# Learned estimates of DFT results for materials that may not exist (not first-principles results)

We ran ML-r²SCAN on Ba2TiCr2CO12 (space group P-1, no. 2) and found that its estimated band gap is 2.62 eV.
When an YSi2 (101) (I4_1/amd)/AlGa3N4 (010) (Cm) [wurtzite (11-20)] stack is calculated with ML-r²SCAN+rVV10 (remark: this method failed a lab check), the interfacial work of separation is 1.89 J/m².
We ran ML-r²SCAN+rVV10 with HSE06 band edges on a C substitutional on P in ordered InAs0.5P0.5 (space group R3m, no. 160) (Δμ at the growth limit of lowest defect ΔH_f) (remark: further charges may be stable) and found that its formation energy with the Fermi level at midgap is 2.42 eV.
We ran an ML model of a dielectric-dependent hybrid with spin–orbit coupling on the interface of Na0.5Ag0.5TaO3 with SrTiO3, pseudomorphic on SrTiO3(001) (remark: this method failed a lab check) and found that its CBO (second layer − the first layer) is -0.25 eV.
When Mg2Fe3O3S2 (space group Pbam) is calculated with ML-r²SCAN, the E_form is -1.60 eV/atom.
When amorphous Sb8Si5S87 is calculated with ML-r²SCAN+D3 (remark: a learned potential made the glass), the formation energy is -0.06 eV/atom.
We ran ML-r²SCAN+rVV10 on CuF2SnTe4 (space group I-42m) and found that its estimated band gap is 0.00 eV.
We ran ML-r²SCAN on KC4 (space group Immm, no. 71) and found that its estimated band gap is 0.00 eV.
When RaCa5Te6 (space group C2/m, no. 12) is calculated with ML-r²SCAN and r²SCAN+rVV10, the total (electronic + ionic) dielectric constant is 12.0.
We ran ML-r²SCAN on Ba4Zr3Cu22Si13 (space group P4/mmm, no. 123) and found that its E_form is -0.31 eV/atom.
We ran ML-r²SCAN with HSE06 band edges on InP (001) covered by Ca2N (remark: this method failed a lab check) and found that its electron barrier height is 0.06 eV.
We ran ML-r²SCAN+rVV10 on Zr2N2BrCl (space group Pmm2, no. 25) and found that its electron band mass is 0.66 m₀.
We ran ML-r²SCAN+rVV10 on amorphous Nb50Bi50 oxide (remark: a learned potential made the glass) and found that its dens. is 6.57 g/cm^3.
When the interface of ZnTe with InSb, pseudomorphic on CdTe(110) is calculated with ML-HSE06 with spin–orbit coupling (remark: this method failed a lab check), the CBO (second layer − the first layer) is -0.57 eV.
We ran ML-r²SCANh on CoCrO4 (space group Cmcm, no. 63) (remark: without LO-TO splitting) and found that its maximum zone-center phonon frequency (no LO-TO splitting) is 989 1/cm.
When the neutral Bi vacancy in SrY5Bi6 (space group C2/m, no. 12) (μ_Bi at the Bi-rich limit) is calculated with ML-r²SCAN+rVV10, the formation enthalpy is 2.43 eV.
We ran ML-r²SCAN on ScCu2Ga on ZnS(001) and found that its interfacial energy is -0.62 J/m².
We ran ML-r²SCAN+rVV10 with HSE06 band edges on scheelite-type LiYF4 (101) covered by Cu3Au (111) and found that its electron barrier height is 4.41 eV.
We ran ML-DD-RSH-CAM on Al on Ca's site in Ca3AlInP4 (space group R3m) (remark: further charges may be stable) and found that its (+1/0) charge transition level above the VBM is 1.43 eV.
When K2BaCdAs2 (space group P-1, no. 2) is calculated with ML-r²SCAN+rVV10, the electron band mass is 0.169 m₀.
We ran ML-r²SCAN+rVV10 on the (110) surface of Ru6Ga5Al (space group Cmmm) and found that its surface energy γ is 2.43 J/m².
We ran an ML model of a dielectric-dependent hybrid with spin–orbit coupling on the interface of β-Al0.75Ga1.25O3 with β-Al1.5In0.25Ga0.25O3, pseudomorphic on β-Al1.25In0.25Ga0.5O3(001) (remark: this method failed a lab check) and found that its CBO (second layer − the first layer) is 0.22 eV.
When Ag4Li2SnO5 (space group I4mm, no. 107) is calculated with ML-r²SCAN, the electron band mass is 0.49 m₀.
When NiF2 (space group P4_2/mnm, no. 136) (for T = 300 K) is calculated with ML-r²SCAN+U, the lattice thermal conductivity κ_pure of isotopically pure material is 20.3 W/m·K.